Properties predicted by machine learning for known or invented materials:

With ML-DFT (r2SCAN), we obtain for Ca₂GaAu₄Zn₃ [Cmcm, No. 63] a −Re(ε)/Im(ε) at a wavelength of 633 nm of 1.25.
With ML-DFT (r2SCAN), we obtain for Nb2V3Mn3 [Immm] a reflectance (λ = 550 nm) of 55.1 %.